ZnV2Se4 (space group Cm)
functional: ML-r2SCAN
B_0: 68 GPa

Ba5Ta3O12I (space group P63/m)
functional: ML-r2SCAN+U
B_0: 58 GPa

AlSbO₃ (space group R3̄)
functional: ML-r2SCAN+rVV10
B_0: 49.3 GPa

Ca2LaCuSe4 (space group Cmcm)
functional: ML-r2SCAN
B_0: 55 GPa

nickel hexafluoroantimonate (space group P3m1)
functional: ML-r2SCAN+U
B_0: 23.8 GPa

RbKGeSi₃N₆ (space group Pm)
functional: ML-r2SCAN
B_0: 154 GPa

Ca4Sc5Pd10Pt5 (space group P-3m1)
functional: ML-r2SCAN
B_0: 116 GPa

Sc4In5Si2 (space group P2/m)
functional: ML-r2SCAN
B_0: 74 GPa